Neural-network predictions (not first-principles results):

- Ti3BeB4C (P-6m2): ML-r2SCAN plasma energy ħω_p (r2SCAN) 2.9 eV
- Cu3 Sr2 Zn2 (No. 12): ML-r2SCAN plasma frequency 4.6 eV
- Ag7 Ge1 Ti4 (No. 162): ML-r2SCAN plasma frequency 2.5 eV
- Co8 La4 Ni1 Sn14 Ta42 (No. 119): ML-r2SCAN plasma frequency 1.7 eV
- B1 Bi2 Ta4 (No. 87): ML-r2SCAN plasma frequency 3.0 eV
- Fe2 Ge2 N1 Sr2 (No. 12): ML-r2SCAN plasma frequency 1.8 eV
- TiTa2Fe6 (P6/mmm): ML-r2SCAN plasma frequency 3.5 eV
- B1 Br6 Y4 (No. 15): ML-r²SCAN+rVV10 plasma frequency 1.4 eV
- In5 La20 Pd3 Sn2 (No. 8): ML-r2SCAN plasma frequency 1.3 eV
- Cr3 Si1 W2 (No. 166): ML-r2SCAN plasma frequency 3.8 eV
- Ni3 Sc2 Si3 Zr1 (No. 187): ML-r2SCAN plasma frequency 3.4 eV
- Au1 Ba6 Ga1 Ir10 La6 (No. 157): ML-r2SCAN plasma frequency 2.0 eV